Surrogate-model predictions

The cobalt-arsenic pair (Co_{i}–As_{Sc}) in cubic Sc2O3 [Ia-3] was studied in ML-estimated hybrid DFT (HSE06), where its pairing energy for (As_{Sc}-Co_{i})^{3+} formed from As_{Sc}^{2+} + Co_{i}^{+} (isolated defects minus complex) equals 0.11 eV.

Within estimated hybrid DFT (HSE06), the strontium-selenium pair (Sr_{Y}–Se_{O}) in C-type Y2O3 is found to have a pairing energy for (Se_{O}-Sr_{Y})^{+} formed from Se_{O}^{2+} + Sr_{Y}^{-} (isolated defects minus complex) of 0.98 eV.

Within surrogate hybrid DFT (HSE06), the selenium-molybdenum pair (Se_{As}–Mo_{Ga}) in zinc-blende GaAs [F-43m] is found to have a pairing energy for (Mo_{Ga}-Se_{As})^{+} formed from Mo_{Ga}^{0} + Se_{As}^{+} (isolated defects minus complex) of 0.27 eV.

The germanium-arsenic pair (Ge_{Ga}–As_{O}) in β-Ga2O3 [C2/m] was studied in ML-predicted hybrid DFT (HSE06), where its pairing energy for (As_{O}-Ge_{Ga})^{6+} formed from As_{O}^{5+} + Ge_{Ga}^{+} (isolated defects minus complex) equals -1.54 eV.

The lithium-fluorine pair (Li_{i}–F_{i}) in wurtzite GaN was studied in ML-predicted hybrid DFT (HSE06), where its pairing energy for (F_{i}-Li_{i})^{0} formed from F_{i}^{-} + Li_{i}^{+} (isolated defects minus complex) equals 0.91 eV.

Within ML-hybrid DFT (HSE06), the calcium-carbon pair (Ca_{Mg}–C_{Mg}) in periclase (MgO) is found to have a pairing energy for (C_{Mg}-Ca_{Mg})^{0} formed from C_{Mg}^{0} + Ca_{Mg}^{0} (isolated defects minus complex) of 0.51 eV.

Within ML-estimated hybrid DFT (HSE06), the gallium-beryllium pair (Ga_{Si}–Be_{Si}) in zinc-blende SiGe (ordered alloy structure) is found to have a pairing energy for neutral pair from neutral constituents (isolated defects minus complex) of -0.24 eV.

The yttrium-sulfur pair (Y_{Hf}–S_{O}) in monoclinic HfO2 was studied in ML-hybrid DFT (HSE06), where its pairing energy for (S_{O}-Y_{Hf})^{2-} formed from S_{O}^{-} + Y_{Hf}^{-} (isolated defects minus complex) equals 0.11 eV.

Within ML-hybrid DFT (HSE06), Mg on Si's site next to S on C's site in 4H-SiC [P63mc] is found to have a pairing energy for neutral pair from neutral constituents (isolated defects minus complex) of 6.18 eV.

Within estimated hybrid DFT (HSE06), the sulfur-hafnium pair (S_{P}–Hf_{In}) in zinc-blende InP [F-43m] is found to have a pairing energy for neutral pair from neutral constituents (isolated defects minus complex) of -0.35 eV.

Within ML-estimated hybrid DFT (HSE06), In on Zr's site next to La on Zr's site in monoclinic ZrO2 [P21/c] is found to have a pairing energy for (In_{Zr}-La_{Zr})^{2-} formed from In_{Zr}^{-} + La_{Zr}^{-} (isolated defects minus complex) of -0.03 eV.

The sodium-calcium pair (Na_{W}–Ca_{W}) in 2H-WSe2 [P6_3/mmc] was studied in surrogate hybrid DFT (HSE06), where its pairing energy for (Ca_{W}-Na_{W})^{-} formed from Ca_{W}^{0} + Na_{W}^{-} (isolated defects minus complex) equals 2.1 eV.